## monolayer MoSe2 on Rh(111)
ML-r2SCAN+rVV10 with HSE06 band edges results
remark: this method failed a lab check
electron barrier: 0.92 eV

## Td-MoTe2/ML germanium monosulfide
ML-r2SCAN+rVV10 with HSE06 band edges results
remark: this method failed a lab check
electron barrier: 1.64 eV

## vanadium ditelluride/ML phosphorene
ML-r2SCAN+rVV10 with HSE06 band edges results
remark: this method failed a lab check
electron barrier: 0.96 eV

## rhodium(100)/ML bismuth oxychloride
ML-r2SCAN+rVV10 with HSE06 band edges results
remark: this method failed a lab check
electron barrier: -0.17 eV

## palladium ditelluride/ML tin selenide
ML-r2SCAN+rVV10 with HSE06 band edges results
remark: this method failed a lab check
electron barrier: 1.09 eV

## 1T-TaSe2/ML zirconium triselenide
ML-r2SCAN+rVV10 with HSE06 band edges results
remark: this method failed a lab check
electron barrier: 0.52 eV

## monolayer ZrS3 on IrO2(110)
ML-r2SCAN+rVV10 with HSE06 band edges results
remark: this method failed a lab check
electron barrier: 0.75 eV

## cobalt(0001)/ML tin disulfide
ML-r2SCAN+rVV10 with HSE06 band edges results
remark: this method failed a lab check
electron barrier: 0.40 eV

## titanium(10-11)/ML bismuth selenide
ML-r2SCAN+rVV10 with HSE06 band edges results
remark: this method failed a lab check
electron barrier: -0.48 eV

## monolayer MoTe2 on Ni(111)
ML-r2SCAN+rVV10 with HSE06 band edges results
remark: this method failed a lab check
electron barrier: 0.71 eV

## 1T-TaS2/ML phosphorene
ML-r2SCAN+rVV10 with HSE06 band edges results
remark: this method failed a lab check
electron barrier: 1.18 eV

## yttrium(0001)/ML platinum ditelluride
ML-r2SCAN+rVV10 with HSE06 band edges results
remark: this method failed a lab check
electron barrier: 0.98 eV

## CuZn(110)/ML gallium(II) sulfide
ML-r2SCAN+rVV10 with HSE06 band edges results
remark: this method failed a lab check
electron barrier: 0.87 eV

## niobium diselenide/ML tin diselenide
ML-r2SCAN+rVV10 with HSE06 band edges results
remark: this method failed a lab check
electron barrier: 0.61 eV

## graphite/ML bismuth oxychloride
ML-r2SCAN+rVV10 with HSE06 band edges results
remark: this method failed a lab check
electron barrier: -0.01 eV

## osmium(0001)/ML bismuth selenide
ML-r2SCAN+rVV10 with HSE06 band edges results
remark: this method failed a lab check
electron barrier: -0.65 eV

## 1T-TaS2/ML titanium trisulfide
ML-r2SCAN+rVV10 with HSE06 band edges results
remark: this method failed a lab check
electron barrier: 0.59 eV

## PdBi2/ML zirconium trisulfide
ML-r2SCAN+rVV10 with HSE06 band edges results
remark: this method failed a lab check
electron barrier: 0.06 eV

## molybdenum disilicide (110)/ML MoSi2N4
ML-r2SCAN+rVV10 with HSE06 band edges results
remark: this method failed a lab check
electron barrier: 0.24 eV

## platinum(100)/ML hafnium diselenide
ML-r2SCAN+rVV10 with HSE06 band edges results
remark: this method failed a lab check
electron barrier: 0.49 eV

## zirconium(0001)/ML bismuth oxychloride
ML-r2SCAN+rVV10 with HSE06 band edges results
remark: this method failed a lab check
electron barrier: 0.60 eV

## nickel monoaluminide (110)/ML germanium selenide
ML-r2SCAN+rVV10 with HSE06 band edges results
remark: this method failed a lab check
electron barrier: 1.04 eV

## cobalt disilicide (110)/ML zirconium triselenide
ML-r2SCAN+rVV10 with HSE06 band edges results
remark: this method failed a lab check
electron barrier: 0.31 eV

## silver(110)/ML zirconium triselenide
ML-r2SCAN+rVV10 with HSE06 band edges results
remark: this method failed a lab check
electron barrier: 0.32 eV

## cobalt(10-10)/ML germanium selenide
ML-r2SCAN+rVV10 with HSE06 band edges results
remark: this method failed a lab check
electron barrier: 0.82 eV

## tin(101)/ML arsenene
ML-r2SCAN+rVV10 with HSE06 band edges results
remark: this method failed a lab check
electron barrier: 0.70 eV

## monolayer MoSi2N4 on PdTe2
ML-r2SCAN+rVV10 with HSE06 band edges results
remark: this method failed a lab check
electron barrier: 1.09 eV

## monolayer MoSe2 on Cd(0001)
ML-r2SCAN+rVV10 with HSE06 band edges results
remark: this method failed a lab check
electron barrier: 0.38 eV

## monolayer Sb2Te3 on TiSe2
ML-r2SCAN+rVV10 with HSE06 band edges results
remark: this method failed a lab check
electron barrier: 0.55 eV

## monolayer ZrS2 on Sb(01-12)
ML-r2SCAN+rVV10 with HSE06 band edges results
remark: this method failed a lab check
electron barrier: 0.27 eV

## tantalum disulfide/ML bismuth oxyiodide
ML-r2SCAN+rVV10 with HSE06 band edges results
remark: this method failed a lab check
electron barrier: 1.22 eV

## niobium disulfide/ML MoSSe (Se side down)
ML-r2SCAN+rVV10 with HSE06 band edges results
remark: this method failed a lab check
electron barrier: 1.84 eV